Estimates, from a fitted model

For each compound: ML-estimated incompressibility [GPa]; ML-estimated energy of formation [eV/atom]
In0.539Nb3Se0.1Te3.9 (P63/m): 73, -0.53
Mn0.1Ti0.9B1.97: 244, -0.99
Au2O (Pn-3m): 79, -0.02
Sr2Sn2O2.45Te4.55: 37.1, -1.35
Zn0.8Be0.2Te: 54, -0.56
Hf2IrSe: 163, -1.12
CrIO2Pb: 48.1, -1.51
Nb1.7Ta0.3Cd2O7 (Fd-3m): 169, -2.36
LaMn4Sb12: 64, -0.28
potassium calcium trifluoride (KCaF3): 50, -3.74
osmium(IV) fluoride (OsF4): 28.2, -1.68
Cs2I4Zn: 9.4, -1.40
CoH2MoO5 (#15): 52, -1.52
BaB3: 93, -0.31
Al2BaO7Tm2: 164, -3.67
Al4Sb2O9: 102, -2.74
Sr3Nb0.96MoW0.04O8.5: 83, -2.94
Al2O5Rb4 (#15): 52, -2.49
AsHfS: 122, -1.31
Ba0.92Eu0.08: 9.6, -0.04
N2PtSr2: 79, -0.75
C3Hf2Nb2 (#12): 217, -0.89
CeNi3Si (P4mm): 113, -0.63
Ru7C3: 312, 0.10
KMnSb3I3Cl27: 10.2, -0.80
Ge0.9966Te0.92Se0.08: 36.4, -0.21
Li2O12Se4Zn3: 37.5, -1.43
CrDy4Hf4O18Ta: 174, -3.62
HoS4V: 61, -1.41
Rh3Sb (Pm-3n): 204, -0.33
As2BaBiO12Rh3: 85, -1.53
As4Re3: 174, -0.15